# A fitted model's guesses for materials that may not exist (not first-principles results)

We ran ML-r²SCAN with HSE06's shift on amorphous Ge50Ti26Ga21Ta3 oxide (remark: a learned potential made the glass; this method failed a lab check) and found that its estimated Tauc gap is 4.5 eV.
When non-crystalline HfO2–SiO2 (64 mol% HfO2, 36 mol% SiO2) is calculated with ML-r²SCAN with HSE06's shift (remark: a learned potential made the glass; this method failed a lab check), the estimated Tauc gap is 5.8 eV.